Surrogate-model predictions

monoclinic HfO2, Mn substituting for Hf in the first coordination shell of the Ca-on-Hf substitution | ML-estimated HSE06 | binding energy (positive if they attract) (Ca_Hf(-2) + Mn_Hf(0) → Ca_Hf–Mn_Hf(-2)) 0.31 eV
4H-SiC (P63mc), nearest-neighbor pair of substitutional platinum on the carbon sublattice and gallium on the silicon site | estimated HSE06 | binding energy in the neutral charge state 2.39 eV
silicon, one Na atom in an interstitial position immediately neighbouring N at an interstitial site | ML-estimated HSE06 | neutral-state association energy 1.48 eV
alpha-GaN, I on N's site next to interstitial N | ML-estimated HSE06 | fixed-charge binding energy for I_N(+2) + N_i(0) → I_N–N_i(+2) -0.71 eV